Machine-learning estimates, not calculations

Q: What does ML-predicted r²SCAN give for diffusion of interstitial vanadium in lithium tantalate (R3c) (rhombohedral, triply positive)?
A: The migration barrier is 2.2 eV.

Q: What does ML-r²SCAN give for diffusion of interstitial N in gallium phosphide (F4̄3m) (zinc-blende, net charge 0)?
A: The migration barrier is 1.36 eV.

Task: estimate the ML-r²SCAN result for diffusion of interstitial Mn in titanium dioxide (P4₂/mnm) (rutile, doubly positive).
Answer: migration barrier 1.07 eV

Task: estimate the estimated r²SCAN result for diffusion of interstitial Cr in germanium dioxide (P4₂/mnm) (rutile, doubly positive).
Answer: migration barrier 1.14 eV

Task: estimate the estimated HSE result for Ta migration by the vacancy mechanism in In2O3 (Ia-3) (bixbyite, on In's site, paired with a vacancy of In, charge -1).
Answer: migration barrier 3.19 eV

Q: What does ML-predicted r²SCAN give for diffusion of interstitial Al in indium phosphide (F4̄3m) (zinc-blende, triply positive)?
A: The migration barrier is 1.46 eV.

Task: estimate the estimated r²SCAN result for the B–vacancy pair moving on the Ta sublattice in tantalum (Im3̄m) (bcc).
Answer: migration barrier 1.15 eV

Q: What does estimated r²SCAN give for diffusion of interstitial Co in calcium fluoride (Fm3̄m) (fluorite-type, triply positive)?
A: The migration barrier is 2.49 eV.

Q: What does surrogate r²SCAN give for the K–vacancy pair moving on the Si sublattice in silicon carbide (F4̄3m) (3C, singly negative)?
A: The migration barrier is 4.43 eV.

Task: estimate the estimated r²SCAN result for the Cl–vacancy pair moving on the N sublattice in aluminum nitride (P6₃mc) (wurtzite, singly negative).
Answer: migration barrier 4.99 eV

Task: estimate the estimated r²SCAN result for N migration by the interstitial mechanism in Co (P63/mmc) (hcp).
Answer: migration barrier 1.12 eV

Q: What does ML-predicted r²SCAN give for N migration by the interstitial mechanism in ZnTe (F-43m) (zinc-blende, charge -3)?
A: The migration barrier is 1.32 eV.

Q: What does ML-predicted r²SCAN give for Cr migration by the interstitial mechanism in C (Fd-3m) (diamond-cubic, charge 0)?
A: The migration barrier is 2.66 eV.

Task: estimate the ML-HSE result for diffusion of interstitial Au in yttrium oxide (Ia3̄) (bixbyite, triply positive).
Answer: migration barrier 1.74 eV

Task: estimate the ML-HSE result for diffusion of interstitial Ga in zinc selenide (F4̄3m) (zinc-blende, singly negative).
Answer: migration barrier 0.92 eV

Q: What does ML-predicted r²SCAN give for Ta migration by the interstitial mechanism in AlAs (F-43m) (zinc-blende, charge 0)?
A: The migration barrier is 1.84 eV.

Task: estimate the ML-estimated r²SCAN result for diffusion of interstitial Cr in gallium nitride (P6₃mc) (wurtzite, singly positive).
Answer: migration barrier 1.42 eV

Q: What does ML-r²SCAN give for the Re–vacancy pair moving on the Al sublattice in alumina (C2/m) (θ-phase, singly positive)?
A: The migration barrier is 3.22 eV.

Task: estimate the ML-estimated r²SCAN result for diffusion of interstitial Sn in tungsten disulfide (P6₃/mmc) (bulk 2H, net charge 0).
Answer: migration barrier 1.08 eV

Q: What does estimated r²SCAN give for Zr migration by the interstitial mechanism in YOF (R-3m) (rhombohedral, charge +2)?
A: The migration barrier is 2.08 eV.

Q: What does ML-r²SCAN give for the Cl–vacancy pair moving on the Ni sublattice in nickel (Fm3̄m) (fcc)?
A: The migration barrier is 1.18 eV.

Q: What does estimated r²SCAN give for diffusion of interstitial Se in strontium titanate (I4/mcm) (tetragonal, net charge +4)?
A: The migration barrier is 1.35 eV.

Task: estimate the estimated r²SCAN result for diffusion of interstitial Cu in yttrium fluoride (Pnma) (orthorhombic, doubly positive).
Answer: migration barrier 1.56 eV

Task: estimate the ML-r²SCAN result for diffusion of interstitial In in hafnium oxide (P2₁/c) (monoclinic, triply positive).
Answer: migration barrier 2.33 eV